# Learned estimates of DFT results for materials that may not exist (not calculations)

Formula & Symmetry & Case & Functional & Remark & Result \\
\hline
MoTe$_2$ monolayer/PdBi$_2$ & - & - & ML-r2SCAN+rVV10 with HSE06 band edges & this method failed a lab check & Schottky barrier Φ$_n$ 0.37 eV \\
interface of AlGaAs (Al content 25%) with InAlAs (In content 31.25%), pseudomorphic on InP(001) & - & - & ML-HSE06 with spin–orbit coupling & this method failed a lab check & barrier height for holes going from Al$_{0.25}$Ga$_{0.75}$As to In$_{0.3125}$Al$_{0.6875}$As 0.35 eV \\
Ta$_3$Mn$_5$Nb$_2$V$_3$P$_2$O$_{20}$ & I4/m, tetragonal & - & ML-r2SCAN+U & without LO-TO splitting & maximum zone-center phonon frequency (no LO-TO splitting) 859 1/cm \\
Ra$_4$Hf$_3$TiO$_{12}$ & P4/mmm, tetragonal & - & ML-r²SCAN & without LO-TO splitting & maximum zone-center phonon frequency (no LO-TO splitting) 757 1/cm \\
CsPt$_2$S$_3$ & R$\bar{3}$m, rhombohedral & - & ML-r²SCAN & - & ε$_s$ 9.8 \\
orthorhombic NdRhO3(011) on a rhombohedral LiCoO2(0001) substrate & - & - & ML-r2SCAN+rVV10 with HSE06 band edges & 4f levels left out & barrier height for holes going from NdRhO$_3$ to LiCoO$_2$ 1.13 eV \\
InAgHg & I4mm, tetragonal & - & ML-r²SCAN & - & heat of formation 0.04 eV per atom \\
LuTaO$_4$ (lutetium orthotantalate) & C2/c, monoclinic & tantalum-site vanadium & ML-r2SCAN with HSE06 band edges & further charges may be stable & (0/−) defect level above the top of the valence band 3.21 eV \\